Estimates, from a fitted model

For each compound: ML-estimated shear modulus G [GPa]; ML-estimated volume per atom [Å³ per atom]; ML-estimated room-temperature thermal conductivity [W/(m K)]
Ba0.92Ni4Sb8Sn4 | 43 23.6 15
Ba0.42Ni4As5.7Sn6.3 | 47 20.1 17
LiAsRh | 41 14.72 14
EuFe2Ga3 | 48 17.34 5.2
NdGe3Mo (#194) | 62 18.75 5.5
Co2ZrGa | 76 13.91 26
Dy2CaGa2Se7 | 24 25.1 0.79
LaAl0.14Ni4.86 | 60 14.39 32
KIr3F13 | 14 14.10 1.8
Te0.5Mo0.5O2 | 25 14.51 2.3
YLiC (Cmcm) | 46 15.57 7.7
RbAlH4C4O10 | 17 11.54 1.8
Re0.9Ca0.1B2 | 220 9.40 37
ZrTiPt | 57 17.95 7.3
S0.94Te0.06 | 6.7 26.1 1.3
YPtSi | 65 18.38 16
Cu2Mo | 77 12.95 41
Ta0.25Sb1.75O5 | 80 11.94 8
N6O19Zn4 | 12 11.96 1.9
EuTi4B2Se4 | 56 17.05 2.9
EuMgO6Si2 | 65 11.77 4.1
InSbSe5Sr2 | 20 27.9 0.64
Hf3MgB2C5 | 150 10.66 20
CaZrCl6 | 9 29.2 1.6
Cu2Ga0.02Ge0.98Se3 | 23 21.7 1.7
Nd2Zr2Se7 | 32 24.6 0.9
Cu2.8608Ag0.1192O4 | 42 10.57 5.3
AlFeCu2 | 54 12.45 41
CsZnBr3 | 6.0 34.7 0.44
Nb8Au (#139) | 56 17.86 23
Ti11Cr | 40 17.06 11
Gd2CaAl2O7 | 110 11.07 3.0